# ML estimates for known or invented materials (not simulated directly)

* I8 Pb3 Rb2 (C2/m): ML-r2SCAN meta-GGA electronic part of the relative permittivity at the r²SCAN level 4.0
* Ba1 Ge3 Nb3 O12 (C2/m): ML-r2SCAN meta-GGA ε_inf 6.6
* As1 N1 Sr2 Zn1 (P2_1/m): ML-r²SCAN and r²SCAN+rVV10 ε_inf 7.6
* Ca1 S4 W1 (I4_1/a): ML-r²SCAN and r²SCAN+rVV10 ε_inf 6.8
* Be5Zn7P8 (P-4m2): ML-r2SCAN meta-GGA electronic part of the relative permittivity at the r²SCAN level 11
* Cs2CeSc2S6 (C2/m): ML-r²SCAN and r²SCAN+rVV10 ε_inf 5.2
* B1 Cs6 Sb3 (Pm): ML-r2SCAN meta-GGA electronic part of the relative permittivity at the r²SCAN level 5.7
* ZrRuTe (F-43m): ML-r2SCAN meta-GGA electronic part of the relative permittivity at the r²SCAN level 16
* Cd1 Sn1 Te2 (P3m1): ML-r2SCAN meta-GGA electronic part of the relative permittivity at the r²SCAN level 13
* Al2 O7 Zr2 (C2/c): ML-r²SCANh ε_inf 3.2
* Be1 Cs2 Ge1 Te4 (C2): ML-r2SCAN meta-GGA electronic part of the relative permittivity at the r²SCAN level 5.3
* La1 N4 Sr2 V1 (Pmn2_1): ML-HSE06 hybrid DFT ε_inf 5.4
* Al1 Cs1 O4 Si1 (Pna2_1): ML-HSE06 hybrid DFT ε_inf 2.4
* O8 Zn2 Zr3 (P4_332): ML-r²SCAN0 ε_inf 3.6
* Ag2 Al1 Bi1 Te4 (Pmn2_1): ML-r2SCAN meta-GGA ε_inf 10
* sodium niobate (R3c): ML-r2SCAN meta-GGA electronic part of the relative permittivity at the r²SCAN level 4.8
* Cr1 Mo1 O10 Si1 Ti1 (C2/c): ML-HSE06 hybrid DFT ε_inf 4.0
* Pb1 S4 Sn1 Sr2 Te4 (Pnma): ML-HSE06 hybrid DFT ε_inf 10
* O1 Se4 Sn1 Sr3 (Pnma): ML-r2SCAN meta-GGA ε_inf 5.3
* Ac1 Br1 O4 W1 (C2/m): ML-r²SCANh ε_inf 3.2
* Bi1 Co1 Lu4 O13 Zn4 (P2_1): ML-r²SCAN and HSE06 ε_inf 4.3
* Al1 Se6 Y3 (Cmc2_1): ML-HSE06 hybrid DFT ε_inf 6.3
* Ni2 O8 P2 Zn1 (P2_1/m): ML-HSE06, on the structure from r²SCAN+U ε_inf 3.1
* Ga2 K1 Lu1 S7 Si1 (P-1): ML-HSE06 hybrid DFT ε_inf 4.5